Approximate values from a learned model for materials that may not exist:

With ML-r2SCAN+U, we obtain for Ac3ZnCrFeO9 [Amm2] a modulus of rigidity (G) of 76 GPa.